Surrogate-model predictions

Crystal	Method	Remark	Work of separation [J/m²]
Bi (0001)/rock salt-structured VN (110) interface	ML-r2SCAN+rVV10	this method has passed no lab check, and failed one on pairs that react	1.3
Ni3Se2 (10-11) on CdAs2 (110)	ML-r2SCAN+rVV10	this method failed a lab check: work of separation	0.7
Pnma Ni2Si(001) on C2/c Nb2O5(100)	ML-r2SCAN+rVV10	this method failed a lab check: work of separation	1.3
BaMoO3 (111) on B (10-11)	ML-r2SCAN+rVV10	this method failed a lab check: work of separation	3.3